We used a machine-learned model to estimate what the named method would give for every value below; these are not calculations or measurements. Some random noise has been added.

[ML-estimated HSE06] The defect-pair binding energy for germanium with a single N interstitial sitting right next to Ni on a host lattice site (remark: all defects neutral) is 1.3 eV.
The ML-estimated HSE06 number for the pairwise binding energy of the W interstitial immediately neighbouring substitutional Ag in Ge (Fd-3m) (remark: all defects neutral) is 1.4 eV.
In this work, the total binding energy (fully separated minus clustered, neutral charge states throughout) for the CAs2V cluster in Si at the ML-estimated HSE06 level is 4.1 eV.
We report the ML-estimated HSE06 neutral-state binding energy for the nearest-neighbour pair of the As-on-Ge substitution and the Ta-on-Ge substitution in SiGe, ordered as zinc blende (the real alloy is random) as 0.5 eV.
What does ML-estimated HSE06 give for the binding energy (drop in energy from two distant neutral defects to one neutral pair) of an interstitial Cr atom with substitutional Sb on the Si site as its nearest neighbour in SiGe (F-43m)? 0.00 eV.
Question: For the La_Ge substitutional defect with the Cd-on-Si substitution as its nearest neighbour in SiGe, what is the neutral-pair binding energy (positive when the pair is more stable than its separate neutral parts) in ML-estimated HSE06? Answer: 1.5 eV.
The ML-estimated HSE06 number for the pair binding energy (energy of the isolated neutral defects minus that of the neutral pair) of Re substituting for Si and the Fe_i defect on neighbouring sites in SiGe, ordered as zinc blende (the real alloy is random) is 2.0 eV.
ML-estimated HSE06 | Co at a site normally held by Ge immediately neighbouring Sc on the Ge sublattice in SiGe, ordered as zinc blende (the real alloy is random) | pair binding energy (neutral charge states, negative if unbound) | 0.90 eV
In ML-estimated HSE06, the neutral complex binding energy associated with substitutional O on the Si site paired with interstitial Au at nearest-neighbour distance in Si (Fd-3m) is 2.67 eV.
The ML-estimated HSE06 result for the interstitial trapping energy of a single B interstitial added to a vacancy whose nearest neighbours include four Se in silicon (remark: all defects neutral) is 2.8 eV.
Within the ML-estimated HSE06 approximation, the defect-pair binding energy (all species neutral, positive for attraction) for an interstitial Na atom immediately neighbouring interstitial W in SiGe, ordered as zinc blende (the real alloy is random) takes the value about 0.9 eV.
The ML-estimated HSE06 data give the pair dissociation energy (energy needed to split the neutral pair into isolated neutral defects) for the first-neighbour pair formed by interstitial vanadium and W at an interstitial site in Ge as 1.4 eV.
Within the ML-estimated HSE06 approximation, the neutral complex binding energy for the Zr interstitial and an interstitial H atom side by side in SiGe (F-43m) takes the value 1.22 eV.
